Properties predicted by machine learning (not simulated directly)

Compound	Symmetry	Method	Result
orthorhombic Ga₇Mn₄Hf	Pmmn, no. 59	ML-DFT-r2SCAN	interband imaginary permittivity ε″ at 0.5 eV 70
RaPtTeO6	P312	ML-DFT-r2SCAN	estimated volume deformation potential of the band gap aV -2.54 eV
Ti5In4	P-3m1	ML-DFT-r2SCAN	interband imaginary permittivity ε″ at 0.5 eV 49
hexagonal RuPd₇ZnMg₇Tb₈	P6̄2m, no. 189	ML-DFT-r2SCAN	C_abs/V of a small sphere in water (400–700 nm) 21.6 μm²/μm³
Pnma ThSe2(100) on R-3c Ga6Ge5(10-11)	-	ML-r2SCAN+rVV10 with HSE06 band edges	conduction band offset (ThSe₂ relative to Ga₆Ge₅) -0.48 eV
Zr3HfAu2	Pmc21	ML-DFT-r2SCAN	estimated SOC-corrected band gap 0.00 eV
La3GeZn2	P4/mmm	ML-DFT-r2SCAN	reflectance at 650 nm 58.4 %
rhombohedral yttrium oxychloride	-	ML-r2SCAN+rVV10 shifted to the HSE06 gap	refractive index in the long-wavelength limit 1.85